A fitted model's guesses for possibly hypothetical materials (not first-principles results).

crystal, space group, case, functional, result
Ce2Ge3Te3Br3, P-31m, -, ML-r²SCAN, cohesive energy (E_coh) 3.88 eV atom⁻¹
V9InTe14, No. 176, -, ML-r2SCAN+rVV10, lightness (L*) 67.5
Cs2NiAlF7, No. 74, -, ML-r2SCAN+U, phonon cutoff frequency 656 cm-1
ThIrInSi, Amm2, -, ML-r²SCAN, "ε″ (interband, 1.5 eV) 23.4"
LiMgAlSe3, No. 8, T/K = 300, ML-r²SCAN, mode-heat-capacity-weighted average anharmonic linewidth as a percentage of frequency 0.97
Y3Sc9As2Rh4S6, No. 136, -, ML-r²SCAN, reflectivity for light of wavelength 650 nm 36.0 %
Hf2B3, No. 63, -, ML-r²SCAN, Debye velocity 4.67 km/s
PtSiSn2, No. 14, -, ML-r²SCAN, volume per atom 21.9 Å3/atom